A fitted model's guesses for possibly hypothetical materials.

Q: What does ML-DFT-r2SCAN give for La2MnCu7Pt3 (P-3, no. 147)?
A: The α_s (opaque sample) is 39.4 %.

Task: estimate the ML-r²SCAN+rVV10 result for C14Li28F4O18S2Hg2 (P-1, no. 2).
Answer: 44 component of the elastic stiffness tensor in Voigt notation 18.7 GPa